Calculated results with some random noise added

We ran approximate HSE06 on F substituting for O in the first coordination shell of the H_i defect in monoclinic HfO2 and found that its energy gain upon F_O(+1) + H_i(-1) → F_O–H_i(0) is 0.61 eV. We ran approximate HSE06 on a vacant C site and the H_i defect on neighbouring sites in 3C-SiC and found that its binding energy, neutral complex from neutral partners is 2.02 eV. When Hf on Ga's site next to interstitial O in β-Ga2O3 [C2/m] is calculated with approximate HSE06, the binding energy (positive if they attract) (between neutral defects) is 1.69 eV.